Output of a DFT surrogate for possibly hypothetical materials.

Task: estimate the ML-DFT (r2SCAN) result for MgNi4O8 (R-3m, no. 166).
Answer: hole mass 3.13 m_e

Task: estimate the ML-DFT (r2SCAN) result for BaRuO4F (P-1, no. 2).
Answer: hole mass 18.9 m_e

Q: What does ML-r2SCAN+rVV10 give for Sn2CdUS6 (Cm, no. 8)?
A: The hole mass is 1.15 m_e.

Q: What does ML-DFT (r2SCAN) give for Ba2(O2)F6 (P-1, no. 2)?
A: The hole mass is 10.5 m_e.

Task: estimate the ML-r2SCAN+rVV10 result for Sn3Te2Pb3O12 (P-1, no. 2).
Answer: hole mass 2.58 m_e

Q: What does ML-r2SCAN+rVV10 give for C6H4Cl2AgN2 (P21/c, no. 14)?
A: The hole mass is 4.1 m_e.

Q: What does ML-r2SCAN+rVV10 give for C8H7BF3K (Pca21, no. 29)?
A: The hole mass is 6.9 m_e.

Q: What does ML-r2SCAN+rVV10 give for C6H5Ag2ClO5S (P21/c, no. 14)?
A: The hole mass is 3.6 m_e.

Task: estimate the ML-r2SCAN+rVV10 result for Ca4P2Se (Cm, no. 8).
Answer: hole mass 0.83 m_e

Task: estimate the ML-DFT (r2SCAN) result for CdB3As2O7F3 (I41/amd, no. 141).
Answer: hole mass 4.3 m_e

Task: estimate the ML-DFT (r2SCAN) result for Lu3O4Br (Cmcm, no. 63).
Answer: hole mass 2.10 m_e

Task: estimate the ML-DFT (r2SCAN) result for Mn3AlO7 (Cmcm, no. 63).
Answer: hole mass 3.4 m_e

Q: What does ML-DFT (r2SCAN) give for AgSc(SeO4)2 (P-3)?
A: The hole mass is 8.9 m_e.

Q: What does ML-r2SCAN+rVV10, averaged at 300 K give for BaNa6PaBO8 (C2/m, no. 12)?
A: The mean hole mass is 5.2 mₑ.

Task: estimate the ML-r2SCAN+rVV10 result for Bi2S4Cl7 (P-1, no. 2).
Answer: hole mass 8.7 m_e

Task: estimate the ML-DFT (r2SCAN) result for RbLi6TaO6 (R-3m, no. 166).
Answer: hole mass 1.99 m_e

Q: What does ML-DFT (r2SCAN) give for Li3PrS3 (R-3, no. 148)?
A: The hole mass is 1.30 m_e.

Q: What does ML-r2SCAN+rVV10 give for Cs2BeHgAs2Se6 (R3m)?
A: The hole mass is 1.62 m_e.

Q: What does ML-r2SCAN+U give for CoAl2BO6 (Pnma, no. 62)?
A: The hole mass is 5.7 m_e.

Q: What does ML-DFT (r2SCAN) give for Rb2AcReN4 (P1, no. 1)?
A: The hole mass is 4.8 m_e.

Q: What does ML-DFT (r2SCAN) give for Sr3Ge2O7 (I4/mmm, no. 139)?
A: The hole mass is 2.35 m_e.

Task: estimate the ML-DFT (r2SCAN) result for Ag2Mg2SeO6 (C2/m, no. 12).
Answer: hole mass 1.43 m_e

Task: estimate the ML-r2SCAN+U result for Mg3Cr2Si3O12 (Ia-3d, no. 230).
Answer: hole mass 6.3 m_e

Task: estimate the ML-DFT (r2SCAN) result for Ca3Sc2Si3O12 (Ia-3d, no. 230).
Answer: hole mass 4.2 m_e

Q: What does ML-r2SCAN+rVV10 give for NaThTe2IBr2 (P-1, no. 2)?
A: The hole mass is 1.45 m_e.

Q: What does ML-r2SCAN+rVV10 give for CsHgBr3 (Pm, no. 6)?
A: The hole mass is 1.31 m_e.

Q: What does ML-DFT (r2SCAN) give for LiHg2AlF6 (Fm-3m, no. 225)?
A: The hole mass is 2.38 m_e.

Q: What does ML-r2SCAN+rVV10 give for Ca3In2As4 (Pnnm, no. 58)?
A: The hole mass is 0.33 m_e.

Q: What does ML-r2SCAN+rVV10 give for Rb2SrMg2O4 (P-1, no. 2)?
A: The hole mass is 5.5 m_e.

Task: estimate the ML-r2SCAN+rVV10 result for ordered CaTe0.5S0.5 (R3m, no. 160).
Answer: hole mass 1.35 m_e

Task: estimate the ML-r2SCAN+rVV10 result for Na3Y2TiTe6 (C2/m, no. 12).
Answer: hole mass 5.2 m_e

Q: What does ML-DFT (r2SCAN) give for Li2SrCeF8 (I-4, no. 82)?
A: The hole mass is 15.4 m_e.